Machine-learning estimates, not calculations

rhombohedral LaAlO3, hafnium at an aluminum site next to a nickel atom at an interstitial site | ML-predicted HSE06 | binding energy (positive if they attract) (Hf_Al(+1) + Ni_i(+4) → Hf_Al–Ni_i(+5)) -0.57 eV
beta-Ga2O3 (C2/m), Se atom occupying an O site next to Zr in place of one Ga atom | surrogate HSE06 | neutral complex dissociation energy -0.38 eV
InGaZnO4 (P2/m), substitutional Zn on the Ga site and a vacancy left by a missing Zn atom side by side, an ordered alloy | estimated HSE06 | energy gain upon Zn_Ga(-1) + v_Zn(+1) → Zn_Ga–v_Zn(0) 0.61 eV
rutile GeO2, complex of iodine replacing an oxygen atom and a nitrogen atom at an interstitial site | surrogate HSE06 | E_B (neutral) 1.69 eV
rock-salt MgO, first-neighbour pair formed by the O monovacancy and an extra Mn atom between lattice sites | estimated HSE06 | binding energy for all-neutral constituents 1.05 eV
bixbyite In2O3 (Ia-3), nearest-neighbor pair of a tungsten atom occupying an indium site and an arsenic atom occupying an oxygen site | surrogate HSE06 | binding energy when E_F lies at the conduction band's bottom 1.93 eV
rutile SnO2 (P42/mnm), Ti_Sn-Cu_i complex | surrogate HSE06 | equilibrium binding energy at mid-gap 0.45 eV
diamond cubic Si, nearest-neighbor pair of a Cr_i interstitial and a Co atom at an interstitial site | estimated HSE06 | binding energy when E_F lies at mid-gap 0.06 eV
2H-WS2 (P63/mmc), 1NN complex of an interstitial Mn atom with substitutional F on the S site | estimated HSE06 | Fermi-level-dependent binding energy at mid-gap 0.98 eV
wurtzite GaN, extra Cl atom between lattice sites and the C_Ga substitutional defect side by side | ML-estimated HSE06 | binding energy (positive if they attract) (Fermi level at mid-gap) 1.28 eV
CuAu-I ordered InGaAs2, Al-on-In substitution with Ti substituting for Ga as its nearest neighbour, an ordered alloy | ML-HSE06 | neutral-state association energy -0.05 eV
antiferrodistortive SrTiO3, P on Sr's site next to Y on Sr's site | ML-HSE06 | complex binding energy with E_F at mid-gap 0.05 eV
hafnon, HfSiO4, vacant O site beside substitutional W on the Hf sublattice | estimated HSE06 | binding energy for all-neutral constituents 0.87 eV
monoclinic HfO2 (P21/c), Sn at a site normally held by Hf with Be on the Hf sublattice as its nearest neighbour | ML-HSE06 | binding energy of the complex formed via Be_Hf(0) + Sn_Hf(0) → Be_Hf–Sn_Hf(0) 0.37 eV
diamond-cubic Ge (Fd-3m), interstitial F atom with Sn on the Ge sublattice as its nearest neighbour | ML-predicted HSE06 | binding energy (attraction positive) for Sn_Ge(0) + F_i(+1) → Sn_Ge–F_i(+1) -0.02 eV
hexagonal La2O3 (P-3m1), one F atom in place of a host O atom immediately neighbouring substitutional Ba on the La site | ML-HSE06 | binding energy (attraction positive) for Ba_La(0) + F_O(+1) → Ba_La–F_O(+1) 0.24 eV